{"compound": "a-SiO2/a-HfO2 (oxide layer: 75% Ce + 25% Ge)", "method": "ML-r2SCAN", "remark": "a learned potential made the glass; this method failed a lab check; the HfO2 is largely crystalline", "ΔVT [V]": -0.467}
{"compound": "amorphous SiO2/HfO2 gate stack with 10.9×10¹⁴ cations/cm² in its 50% La–50% Nb oxide dipole layer", "method": "ML-r2SCAN", "remark": "a learned potential made the glass; this method failed a lab check; the HfO2 is largely crystalline", "ΔVT [V]": -0.374}